According to ML-HSE, the (011) surface of uranium vanadium fluoride UVF$_6$ (P-1, triclinic) (from the bulk band edges) has an ionization potential of 5.61 eV.
At the ML-HSE level, the (11-1) surface of MnCoP$_2$O$_7$ (P2$_1$/c, monoclinic) (from the bulk band edges) shows an ionization potential of 7.67 eV.
According to ML-HSE, the (100) surface of HfP$_2$Se$_6$ (C2/m, monoclinic) (from the bulk band edges) has an ionization potential of 6.13 eV.
According to ML-HSE, the (101) surface of La$_2$Se$_2$S (Immm, orthorhombic) (from the bulk band edges) has an ionization potential of 5.81 eV.
According to ML-r²SCAN, the (110) surface of KBaRhMoO$_6$ (F-43m, cubic) (from the bulk band edges) has an ionization potential of 5.55 eV.
At the ML-HSE level, the (11-21) surface of barium aluminum hafnium oxide Ba$_3$Al$_2$HfO$_8$ (P-3m1, trigonal) (from the bulk band edges) shows an ionization potential of 5.74 eV.
According to ML-r²SCAN, the (010) surface of Fe$_2$Pd(SeO$_4$)$_2$ (P-1, triclinic) (from the bulk band edges) has an ionization potential of 5.89 eV.
According to ML-HSE, the (010) surface of potassium indium selenide KInSe$_2$ (Pbca, orthorhombic) (from the bulk band edges) has an ionization potential of 4.92 eV.
According to ML-HSE, the (10-11) surface of CaO (P63/mmc) (from the bulk band edges) has an ionization potential of 4.28 eV.
At the ML-HSE level, the (001) surface of K2As2Se5S (P21/m) (from the bulk band edges) shows an ionization potential of 5.51 eV.
At the ML-r²SCAN level, the (111) surface of Ba3Cd2Se4O14 (Pnma) (from the bulk band edges) shows an ionization potential of 5.82 eV.
At the ML-HSE level, the (0001) surface of barium cobalt gallium oxide Ba$_6$Co$_{11}$Ga$_2$O$_{26}$ (P-3m1, trigonal) (from the bulk band edges) shows an ionization potential of 4.88 eV.
At the ML-r²SCAN level, the (100) surface of barium molybdenum selenide BaMo$_3$Se$_{10}$ (P2$_1$/c, monoclinic) (from the bulk band edges) shows an ionization potential of 5.27 eV.
According to ML-HSE, the (010) surface of Ag$_2$ZnSnTe$_3$S (Cm, monoclinic) (from the bulk band edges) has an ionization potential of 5.57 eV.
At the ML-r²SCAN level, the (11-20) surface of BaCuO2 (R3m) (from the bulk band edges) shows an ionization potential of 3.47 eV.
At the ML-r²SCAN+rVV10 level, the (100) surface of selenious anhydride (P-1, triclinic) (from the bulk band edges) shows an ionization potential of 7.19 eV.
At the ML-HSE level, the (10-10) surface of Hf2N2S (P63/mmc) (from the bulk band edges) shows an ionization potential of 5.82 eV.
According to ML-HSE, the (001) surface of zinc zirconate (Pnma, orthorhombic) (from the bulk band edges) has an ionization potential of 7.43 eV.
According to ML-r²SCAN+rVV10, the (011) surface of rubidium zinc chloride (Pnma, orthorhombic) (from the bulk band edges) has an ionization potential of 6.85 eV.
At the ML-r²SCAN level, the (101) surface of calcium wolframate (I4$_1$/amd, tetragonal) (from the bulk band edges) shows an ionization potential of 6.65 eV.
At the ML-r²SCAN level, the (0001) surface of barium indium gallium oxide Ba$_4$InGaO$_7$ (P6$_3$/mmc, hexagonal) (from the bulk band edges) shows an ionization potential of 4.19 eV.
At the ML-r²SCAN level, the (112) surface of cesium iridium oxide CsIrO$_4$ (I4$_1$/a, tetragonal) (from the bulk band edges) shows an ionization potential of 5.83 eV.
According to ML-r²SCAN, the (011) surface of TaNbO$_4$F$_2$ (P1, triclinic) (from the bulk band edges) has an ionization potential of 9.53 eV.
According to ML-HSE, the (112) surface of tin iridium selenide SnIrSe (P2$_1$/c, monoclinic) (from the bulk band edges) has an ionization potential of 5.06 eV.